ML estimates

[ML-r²SCAN] Sr₃Au₄ in R3̄: predicted Eg = 0.00 eV
[ML-r²SCAN+rVV10] SbF₅ in P2₁: predicted Eg = 4.71 eV
[ML-r²SCAN+U+rVV10] Ta₂NCl₈ in P1̄: predicted Eg = 1.78 eV
[ML-r²SCAN] IrHfPt6 in Cmce: predicted Eg = 0.00 eV